Rough figures, taken from calculations and perturbed at random

monoclinic ZrO2 (P21/c), C on O's site / approximate HSE / (+3/-2) defect level above the top of the valence band: 3.14 eV
monoclinic HfO2 (P21/c), In on Hf's site next to Zr on Hf's site / approximate HSE / (0/-1) defect level above the top of the valence band: 0.62 eV
monoclinic Ga₂O₃, complex of a nitrogen-for-oxygen substitution and a fluorine-for-oxygen substitution / approximate HSE / (+1/0) defect level above the top of the valence band: 1.36 eV
ZrHfO₄ (Pc), complex of an yttrium-for-zirconium substitution and a nitrogen-for-oxygen substitution, ordered alloy / approximate HSE / (+1/0) defect level above the top of the valence band: 2.08 eV